Properties predicted by machine learning for materials that may not exist:

Formula  Space group  Case  Functional  Remark  Result
C₁₅H₁₁IO₄  P-1  -  ML-r2SCAN+rVV10  -  hole mass 7.8 m_e
amorphous (ZrO₂)₀.₆(SiO₂)₀.₂₇(WO₃)₀.₁₃  -  -  ML-r2SCAN with HSE06's shift  a learned potential made the glass; this method failed a lab check  predicted Tauc gap 4.51 eV
manganese  P6₃/mmc  dilute S dopant  ML-DFT-r2SCAN  -  heat of solution from its element -0.26 eV
amorphous Sr0.8Ge0.2O1.2 on GaN  -  -  ML-r2SCAN with hybrid band edges  a learned potential made the glass; this method failed a lab check  electron barrier 1.32 eV